Machine-learning estimates, not calculations

We ran estimated r²SCAN+rVV10 on Y(0001) in contact with Ca-ended CaTiO₃(010) (remark: this method failed a lab check: a work of adhesion's change between two substrates) and found that its W_sep is 1.46 J/m^2.